Output of a DFT surrogate for known or invented materials:

formula	symmetry	case	method	remark	result
HoTaO2	R-3m	-	ML-DFT-r2SCAN	-	formation enthalpy -2.73 eV atom⁻¹
RbGdTe2	R-3m	-	ML-r²SCAN+rVV10 and HSE06	-	electronic dielectric constant 5.78
BeCl₂ (beryllium dichloride)	Ibam, No. 72	substitutional sulfur impurity at the chlorine site	ML-DD-RSH-CAM	further charges may be stable	trap level Et − Ev (0/−) 4.98 eV
BaCuGaF₆	C2, No. 5	-	ML-DFT-HSE06	-	predicted band-gap energy 3.29 eV
amorphous P71Zn23Hf6 oxide	-	-	ML-r²SCAN with HSE06's shift	a learned potential made the glass; this method failed a lab check	predicted Tauc gap 6.38 eV
ZnO/Al0.875Ga0.125N on In0.25Ga0.75N(0001)	-	-	ML-HSE06 with spin–orbit coupling	this method failed a lab check	conduction band offset Ec(Al₀.₈₇₅Ga₀.₁₂₅N) − Ec(ZnO) 1.30 eV
V₂B₃	Cmcm, No. 63	-	ML-DFT-r2SCAN	-	average linear thermal expansion coefficient at 300 K 5.4 ppm/K
Cu₆Sn₅(001) [C2/c] deposited on MoTe₂(0001) [P6₃/mmc]	-	-	ML-r²SCAN+rVV10	this method failed a lab check	work of separation 0.57 J m⁻²
Rb₂SnBr₂Cl₄	I4/mmm, No. 139	-	ML-r²SCAN+rVV10	-	mh* 1.83 m_e
Ag₂MgSiTe₄	I-4, No. 82	-	ML-DFT-r2SCAN	-	formation enthalpy -0.34 eV atom⁻¹
Sr₆In₂O	Fm-3m, No. 225	In–Sr antisite pair, charge: 0	ML-DFT-r2SCAN	-	formation energy of a pair of neighbouring anti-site defects 2.53 eV
pyrite copper ditelluride(210) slab	-	-	ML-r²SCAN+rVV10	-	surface energy σ 0.43 J m⁻²
Sr2ZnUO6	P21/c	-	ML-r²SCANh	without LO-TO splitting	highest-frequency Γ mode without LO–TO splitting 743 cm-1
fcc elemental tin	-	isolated Cu impurity	ML-DFT-r2SCAN	-	solution energy relative to the elemental solute 0.79 eV
NbC on Ga2AsP(001)	-	-	ML-DFT-r2SCAN	-	interface energy per unit area 0.74 J m⁻²
In₀.₅Ga₀.₅As/Al₀.₅₆₂₅Ga₀.₄₃₇₅As₀.₆₂₅Sb₀.₃₇₅, coherently strained to (001)-oriented GaAs	-	-	ML-HSE06 with spin–orbit coupling	this method failed a lab check	conduction band offset Ec(Al₀.₅₆₂₅Ga₀.₄₃₇₅As₀.₆₂₅Sb₀.₃₇₅) − Ec(In₀.₅Ga₀.₅As) 0.64 eV
RbLaO2	R-3m	O vacancy	ML-DD-RSH-CAM	further charges may be stable	trap level Et − Ev (+/0) 5.36 eV
NaSbF₆ (sodium antimony hexafluoride)	R-3, No. 148	fluorine vacancy	ML-r²SCAN with HSE06 band edges	further charges may be stable	trap level Et − Ev (0/−) 5.77 eV
amorphous Ta61Sb25La14 oxynitride with 40% N	-	-	ML-DFT-r2SCAN	a learned potential made the glass	predicted band gap including tail states 2.43 eV
Al₀.₆₈₇₅Ga₀.₃₁₂₅As₀.₅P₀.₅/In₀.₅Ga₀.₅As₀.₆₂₅P₀.₃₇₅, coherently strained to (001)-oriented GaAs	-	-	ML-HSE06 with spin–orbit coupling	this method failed a lab check	valence band offset Ev(Al₀.₆₈₇₅Ga₀.₃₁₂₅As₀.₅P₀.₅) − Ev(In₀.₅Ga₀.₅As₀.₆₂₅P₀.₃₇₅) -0.51 eV
TiSn₂As₃H₃O₁₅	Pbcn, No. 60	-	ML-r²SCAN, quasi-harmonic to first order	-	average linear CTE at 300 K (r2SCAN) 5.6 ppm/K
Fm-3m NaI(100) on P21 HfZrO4(001) [ferroelectric hafnia (100)]	-	-	ML-r²SCAN+rVV10 with HSE06 band edges	-	valence band offset Ev(NaI) − Ev(HfZrO₄) 1.80 eV
Ba₂RhPdSn₄	Amm2, No. 38	-	ML-DFT-r2SCAN	-	bulk modulus B0 55 GPa
WI₃ (tungsten(III) iodide)	Pmmn, No. 59	-	ML-r²SCAN+rVV10	-	elastic shear modulus 9.0 GPa